- Pt(111)/h-BN monolayer contact: ML-r²SCAN+rVV10 with HSE06 band edges (remark: this method failed a lab check) n-SBH 3.9 eV
- monolayer antimonene on Ir(100): ML-r²SCAN+rVV10 with HSE06 band edges (remark: this method failed a lab check) n-SBH 1.0 eV
- Co(0001)/GeS monolayer contact: ML-r²SCAN+rVV10 with HSE06 band edges (remark: this method failed a lab check) n-SBH 1.0 eV
- 1T-TaS2/MoSe2 monolayer contact: ML-r²SCAN+rVV10 with HSE06 band edges (remark: this method failed a lab check) n-SBH 1.3 eV
- Au(100)/Bi2Se3 monolayer contact: ML-r²SCAN+rVV10 with HSE06 band edges (remark: this method failed a lab check) n-SBH -0.7 eV
- monolayer SnSe on Ir(100): ML-r²SCAN+rVV10 with HSE06 band edges (remark: this method failed a lab check) n-SBH 0.6 eV
- monolayer SnS on NbS2: ML-r²SCAN+rVV10 with HSE06 band edges (remark: this method failed a lab check) n-SBH 1.9 eV
- Nb2CS2/h-BN monolayer contact: ML-r²SCAN+rVV10 with HSE06 band edges (remark: this method failed a lab check) n-SBH 4.0 eV
- AuAl2(111)/BiOI monolayer contact: ML-r²SCAN+rVV10 with HSE06 band edges (remark: this method failed a lab check) n-SBH -0.6 eV
- NiSi2(111)/BiOI monolayer contact: ML-r²SCAN+rVV10 with HSE06 band edges (remark: this method failed a lab check) n-SBH -0.2 eV
- monolayer SnSe on WSi2(110): ML-r²SCAN+rVV10 with HSE06 band edges (remark: this method failed a lab check) n-SBH 0.6 eV
- Sn(101)/HfSe2 monolayer contact: ML-r²SCAN+rVV10 with HSE06 band edges (remark: this method failed a lab check) n-SBH 0.2 eV
- monolayer WSe2 on Ti(10-11): ML-r²SCAN+rVV10 with HSE06 band edges (remark: this method failed a lab check) n-SBH 0.8 eV
- NiAl(110)/PtS2 monolayer contact: ML-r²SCAN+rVV10 with HSE06 band edges (remark: this method failed a lab check) n-SBH 1.2 eV
- monolayer TiS3 on Mo(111): ML-r²SCAN+rVV10 with HSE06 band edges (remark: this method failed a lab check) n-SBH 0.0 eV
- Td-WTe2/Bi2Se3 monolayer contact: ML-r²SCAN+rVV10 with HSE06 band edges (remark: this method failed a lab check) n-SBH -0.5 eV